Estimated by a model fitted to DFT

Ta2Ni(110) with an YCo5(0001) overlayer by ML-estimated r2SCAN+rVV10 -> work of separation 5.61 J/m²
P-62m TaN(10-10) on Pnnm FeP2(010) by ML-estimated r2SCAN+rVV10 (remark: this method failed a lab check: work of separation) -> work of separation 2.81 J/m²
Pm-3m HfRu(111) on Pnma Ni2Ge(100) by ML-estimated r2SCAN+rVV10 -> work of separation 4.17 J/m²
KInTe2(110) with an AgGaSe2(110) overlayer by ML-estimated r2SCAN+rVV10 -> work of separation 0.78 J/m²